{"formula": "ZrB2 (10-11) on Bi2Te3 (0001)", "xc": "ML-r²SCAN+rVV10 with HSE06 band edges", "remark": "this method failed a lab check", "n-type Schottky barrier [eV]": -0.74}
{"formula": "HfV2Ga4", "sg": "I4/mmm", "case": "(100) surface", "xc": "ML-DFT (r2SCAN)", "surface formation energy [J m-2]": 1.80}
{"formula": "Al0.9375Ga0.0625As0.9375Sb0.0625/Ge interface on a (110) GaAs substrate", "xc": "ML-HSE06 with spin–orbit coupling", "remark": "this method failed a lab check", "valence band offset (first layer relative to the second layer) [eV]": -1.04}
{"formula": "amorphous FeWB (atomic ratio Fe:W:B = 54:29:17)", "xc": "ML-DFT (r2SCAN)", "remark": "a learned potential made the glass; the modulus is about 15% above a fully relaxed glass's", "E-modulus [GPa]": 192}